Surrogate-model predictions

1. TiB2(10-11) grown on HfSi(001): estimated r2SCAN+rVV10 ideal work of separation 2.76 J/m2
2. TaB(010) grown on TaN(10-10) [P-6m2]: estimated r2SCAN+rVV10 ideal work of separation 4.05 J/m2
3. TiC(100) grown on RbSmSe2(0001): estimated r2SCAN+rVV10 (remark: this method failed a lab check: work of separation) ideal work of separation 0.27 J/m2
4. NbP(001) grown on Ni(110): estimated r2SCAN+rVV10 ideal work of separation 4.45 J/m2
5. Be(0001) grown on LaH2(110): estimated r2SCAN+rVV10 ideal work of separation 1.74 J/m2
6. Hf2Te(100) grown on hexagonal C(0001): estimated r2SCAN+rVV10 ideal work of separation 0.57 J/m2
7. ZrN(100) grown on HgIn(11-20): estimated r2SCAN+rVV10 ideal work of separation 1.31 J/m2
8. P-3m1 PtTe2(0001) on R3m NiS(11-20): estimated r2SCAN+rVV10 ideal work of separation 0.53 J/m2
9. Fm-3m Ag(100) on Fm-3m NaBr(110): estimated r2SCAN+rVV10 (remark: this method failed a lab check: work of separation) ideal work of separation 0.48 J/m2
10. SrSn(001) grown on YVO4(110): estimated r2SCAN+rVV10 (remark: this method failed a lab check: work of separation) ideal work of separation 0.65 J/m2
11. Pb(111)/LiCl(001) (rock salt type) interface: estimated r2SCAN+rVV10 (remark: this method failed a lab check: a work of adhesion's change between two substrates) ideal work of separation 0.27 J/m2
12. SnF3(100) grown on Ag2GeS3(010): estimated r2SCAN+rVV10 ideal work of separation 0.44 J/m2
13. SrPd5(11-21) grown on Mo2C(010): estimated r2SCAN+rVV10 ideal work of separation 3.72 J/m2
14. Pm-3m LaZn(110) on Fm-3m La(110): estimated r2SCAN+rVV10 ideal work of separation 1.83 J/m2
15. P63/mmc MoS2(0001) on Pbam Ca2SnO4(010): estimated r2SCAN+rVV10 ideal work of separation 0.57 J/m2
16. AgAlS2(101) grown on PdSe(001): estimated r2SCAN+rVV10 ideal work of separation 0.89 J/m2
17. I4/mcm TlInTe2(110) on P-3m1 SrZn2As2(10-11): estimated r2SCAN+rVV10 ideal work of separation 0.48 J/m2
18. LaPd3(110) grown on TiTc(100): estimated r2SCAN+rVV10 ideal work of separation 3.8 J/m2
19. Nb5Se4(100) grown on PdTe2(0001): estimated r2SCAN+rVV10 ideal work of separation 0.41 J/m2
20. Mo5Si3(100) grown on Sr4P2O(001): estimated r2SCAN+rVV10 (remark: this method failed a lab check: work of separation) ideal work of separation 1.78 J/m2
21. Fe(100) grown on GdAlO3(100): estimated r2SCAN+rVV10 (remark: this method failed a lab check: work of separation) ideal work of separation 1.74 J/m2
22. Nb3Ge(100) grown on NdTe(100): estimated r2SCAN+rVV10 ideal work of separation 1.87 J/m2
23. Ca(001) on B-ended VB2(0001) (aluminium diboride structure): estimated r2SCAN+rVV10 (remark: this method has passed no lab check, and failed one on pairs that react) ideal work of separation 2.97 J/m2
24. Pd(111)/Ta-ended TaN(10−11) (tungsten carbide structure) interface: estimated r2SCAN+rVV10 (remark: this method has passed no lab check, and failed one on pairs that react) ideal work of separation 5 J/m2
25. Nb5Si3(100) grown on NdPdBi(110): estimated r2SCAN+rVV10 (remark: this method failed a lab check: work of separation) ideal work of separation 2.41 J/m2
26. Pd(100) grown on K2Te(111): estimated r2SCAN+rVV10 (remark: this method failed a lab check: work of separation) ideal work of separation 1.02 J/m2
27. Ce(111) on V-ended V2AlC(0001) (211 MAX structure): estimated r2SCAN+rVV10 (remark: this method has passed no lab check, and failed one on pairs that react) ideal work of separation 3.39 J/m2
28. PbF2(111) grown on Sr2PdO3(001): estimated r2SCAN+rVV10 ideal work of separation 0.7 J/m2
29. Pd2Si(10-10) grown on ZrGe2(010): estimated r2SCAN+rVV10 ideal work of separation 2.83 J/m2
30. Cmcm SrSn(010) on P63/mmc Ti2GaC(0001): estimated r2SCAN+rVV10 ideal work of separation 1.81 J/m2
31. TmAu(110) grown on HoMg(110): estimated r2SCAN+rVV10 ideal work of separation 2.05 J/m2
32. Pd2Si(10-10) grown on NaI(110): estimated r2SCAN+rVV10 (remark: this method failed a lab check: work of separation) ideal work of separation 0.71 J/m2